- Mg-Si-Ta-O-N glass (cation ratio Mg:Si:Ta = 50:37:13, N/(N+O) = 0.11): an ML model of a learned potential density 3.7 g/cm³
- Si–As–Sb glass (24 at.% Si, 67 at.% As and 9 at.% Sb): an ML model of a learned potential density 4.3 g/cm³
- Al-Si-O-N glass (cation ratio Al:Si = 59:41, N/(N+O) = 0.37): an ML model of a learned potential density 2.9 g/cm³
- amorphous Si84Mn10Mg6 oxide: an ML model of a learned potential density 2.3 g/cm³
- amorphous Se51V40Al9 oxide: an ML model of a learned potential density 3.7 g/cm³
- Al-Si-Sc-Ti-O-N glass (cation ratio Al:Si:Sc:Ti = 50:42:5:3, N/(N+O) = 0.3): an ML model of a learned potential density 2.9 g/cm³
- SiMgOx glass (Si:Mg = 69:31): an ML model of a learned potential density 2.4 g/cm³
- SiScYOx glass (Si:Sc:Y = 54:28:18): an ML model of a learned potential density 3.2 g/cm³
- LaTiSiOx glass (La:Ti:Si = 49:30:21): an ML model of a learned potential density 5.0 g/cm³
- amorphous As61Sc39 oxide: an ML model of a learned potential density 3.7 g/cm³
- Ga–Se glass (43 at.% Ga and 57 at.% Se): an ML model of a learned potential density 4.5 g/cm³
- amorphous As31Si6S63: an ML model of a learned potential density 2.7 g/cm³
- SiAlMgTaOx glass (Si:Al:Mg:Ta = 55:27:12:6): an ML model of a learned potential density 2.8 g/cm³
- amorphous As28Ge5Se49Te18: an ML model of a learned potential density 4.5 g/cm³
- Ge–As–Se–S glass (10 at.% Ge, 19 at.% As, 23 at.% Se and 48 at.% S): an ML model of a learned potential density 3.1 g/cm³
- TaScYSiOx glass (Ta:Sc:Y:Si = 50:18:17:15): an ML model of a learned potential density 5.8 g/cm³
- amorphous Si9Ge9Te82: an ML model of a learned potential density 5.2 g/cm³
- LaAlSiOx glass (La:Al:Si = 45:34:21): an ML model of a learned potential density 4.5 g/cm³
- SiMgTaOx glass (Si:Mg:Ta = 45:29:26): an ML model of a learned potential density 4.1 g/cm³
- amorphous Al43S39La18 oxynitride with 36% N: an ML model of a learned potential density 3.9 g/cm³
- amorphous Si43Sr35Sc22 oxide: an ML model of a learned potential density 3.5 g/cm³
- Si–As–Se glass (16 at.% Si, 8 at.% As and 76 at.% Se): an ML model of a learned potential density 3.6 g/cm³
- SiMgSrOx glass (Si:Mg:Sr = 62:30:8): an ML model of a learned potential density 2.6 g/cm³
- Al–Ge–Te–S glass (11 at.% Al, 28 at.% Ge, 35 at.% Te and 26 at.% S): an ML model of a learned potential density 4.3 g/cm³